O vacancy (V_O) diffusion in B2O3 in Ia-3 (ion charge: -2, path: the easiest) was studied in ML-r²SCAN on a learned potential's paths, where its migration barrier equals 0.85 eV. Within ML-HSE06 on a learned potential's paths, interstitial Ge diffusion in ZrPtGe in F-43m (path: the easiest) is found to have a migration barrier of 1.26 eV. S vacancy (V_S) diffusion in La8Sn5S in I-4 (path: the easiest) was studied in ML-r²SCAN on a learned potential's paths, where its migration barrier equals 2.44 eV. Within ML-r²SCAN+rVV10 on a learned potential's paths, S migration by the vacancy mechanism in PbS in Fm-3m (charge: -2, path: the easiest) is found to have a migration barrier of 1.57 eV. Interstitial Sb diffusion in GaSb in F-43m (path: the easiest) was studied in ML-r²SCAN+rVV10 on a learned potential's paths, where its migration barrier equals 0.32 eV. Ga migration by the vacancy mechanism in GaTaO4 in Cmmm (charge: 3, path: the easiest) was studied in ML-r²SCAN+U on a learned potential's paths, where its migration barrier equals 1.90 eV. Within ML-HSE06 on a learned potential's paths, Si vacancy (V_Si) diffusion in Ca2BeGeSiO7 in P2_1 (ion charge: 2, path: the easiest) is found to have a migration barrier of 2.01 eV. Interstitial Se diffusion in Y2Zn2Se5 in C2/m (path: the easiest) was studied in ML-HSE06 on a learned potential's paths, where its migration barrier equals 0.60 eV. Within ML-r²SCAN on a learned potential's paths, Lu migration by the vacancy mechanism in LuY2Ga3O9 in P63cm (charge: 3, path: the easiest) is found to have a migration barrier of 2.86 eV. Within ML-r²SCAN+rVV10 on a learned potential's paths, Ir vacancy (V_Ir) diffusion in Ti6IrSe2 in P-62m (ion charge: 3, path: the easiest) is found to have a migration barrier of 2.20 eV. Cu migration by the interstitial mechanism in CaCu2Al2 in I4/mmm (path: the easiest) was studied in ML-r²SCAN on a learned potential's paths, where its migration barrier equals 0.31 eV. O vacancy (V_O) diffusion in La2O3 in Ia-3 (ion charge: -2, path: the easiest) was studied in ML-HSE06 on a learned potential's paths, where its migration barrier equals 0.73 eV. Within ML-r²SCAN+U on a learned potential's paths, Cd vacancy (V_Cd) diffusion in Cd(AsO)2(NbO4)2 in Fdd2 (ion charge: 2, path: the easiest) is found to have a migration barrier of 2.82 eV. Within ML-r²SCAN on a learned potential's paths, Cd vacancy (V_Cd) diffusion in Cd4EuO(LaO3)3 in Cm (ion charge: 2, path: the easiest) is found to have a migration barrier of 0.98 eV. N vacancy (V_N) diffusion in Ti2N3 in Pnma (path: the easiest) was studied in ML-r²SCAN on a learned potential's paths, where its migration barrier equals 1.02 eV. N vacancy (V_N) diffusion in Si2TiN in Immm (path: the easiest) was studied in ML-r²SCAN on a learned potential's paths, where its migration barrier equals 2.10 eV. O vacancy (V_O) diffusion in Ra2Ir3O9 in Im-3m (path: the easiest) was studied in ML-r²SCAN on a learned potential's paths, where its migration barrier equals 1.60 eV. Nb vacancy (V_Nb) diffusion in Nb3Si in Pm-3n (path: the easiest) was studied in ML-r²SCAN on a learned potential's paths, where its migration barrier equals 0.57 eV. O vacancy (V_O) diffusion in LaWO4 in C2/c (ion charge: -2, path: the easiest) was studied in ML-r²SCAN+U on a learned potential's paths, where its migration barrier equals 0.68 eV. Mg vacancy (V_Mg) diffusion in Mg2WH8 in I-42m (ion charge: 2, path: the easiest) was studied in ML-HSE06 on a learned potential's paths, where its migration barrier equals 0.98 eV. S migration by the vacancy mechanism in BeS in F-43m (charge: -2, path: the easiest) was studied in ML-HSE06 on a learned potential's paths, where its migration barrier equals 2.45 eV. Within ML-HSE06 on a learned potential's paths, Mg vacancy (V_Mg) diffusion in MgSiO3 in P2_1/c (ion charge: 2, path: the easiest) is found to have a migration barrier of 1.25 eV. Zn vacancy (V_Zn) diffusion in Zn(PF6)F in Imma (ion charge: 2, path: the easiest) was studied in ML-HSE06 on a learned potential's paths, where its migration barrier equals 1.07 eV. Within ML-r²SCAN on a learned potential's paths, O vacancy (V_O) diffusion in CaTiO3 in Pnma (ion charge: -2, path: the easiest) is found to have a migration barrier of 0.58 eV. S vacancy (V_S) diffusion in Sr2Bi2S5 in P-3m1 (ion charge: 1, path: the easiest) was studied in ML-HSE06 on a learned potential's paths, where its migration barrier equals 1.03 eV. Ga vacancy (V_Ga) diffusion in Ga2In in Pnma (path: the easiest) was studied in ML-r²SCAN on a learned potential's paths, where its migration barrier equals 0.25 eV. O migration by the vacancy mechanism in C14H14O4 in P-1 (charge: -2, path: the easiest) was studied in ML-r²SCAN on a learned potential's paths, where its migration barrier equals 1.05 eV. Within ML-r²SCAN on a learned potential's paths, Zn vacancy (V_Zn) diffusion in ZnTiO3 in Pnma (ion charge: 2, path: the easiest) is found to have a migration barrier of 1.46 eV. Ga migration by the vacancy mechanism in Ga3O3(AsO4) in R3m (charge: 3, path: the easiest) was studied in ML-r²SCAN on a learned potential's paths, where its migration barrier equals 0.96 eV. Within ML-r²SCAN on a learned potential's paths, Ag migration by the interstitial mechanism in Ag in Fm-3m (path: the easiest) is found to have a migration barrier of 0.04 eV. Within ML-r²SCAN on a learned potential's paths, interstitial As diffusion in Pt16As7 in I-43m (path: the easiest) is found to have a migration barrier of 0.72 eV.